At the ML-DD-RSH-CAM level, V_N in Be2Si2As3N (C2) (remark: further charges may be stable) shows a (0/-) level relative to the valence band maximum of 1.53 eV. According to an ML model of a dielectric-dependent hybrid+SOC, the SrSnO3/KTaO3 heterojunction on PbHfO3(001) (remark: this method failed a lab check) has a band offset CBM(KTaO3) − CBM(SrSnO3) of 0.02 eV. According to ML-r²SCAN+U, WTaBa2O6 (Fm-3m) has an incompressibility of 180 GPa. At the ML-r²SCAN and r²SCAN+rVV10 level, Ca5GeTe6 (C2/m) shows a static dielectric constant κ of 26.9.